Estimates, from a fitted model

For each compound: ML-estimated atomic volume [Å³ per atom]; ML-estimated thermal conductivity κ [W/(m K)]
TaH6C2F3O2 (P-1) | 10.08 1.7
RbYSe2 | 30.2 2.4
CoLi2AsO4F | 10.84 2.5
La2Sc3HO8 | 12.52 2.5
CrB3O8 | 12.71 6.0
Mn2K4As2Se9 | 29.2 1.0
I2Ti2N2Se3O6F6 | 17.50 1.2
ZrRhH5Cd6F4O2 | 12.96 1.1
H8AsN2O3F (Pna2_1) | 9.24 1.1
P8H7BrO3 | 15.62 2.2
Ti9Ge4 | 16.28 13
FeIF10 | 14.43 1.5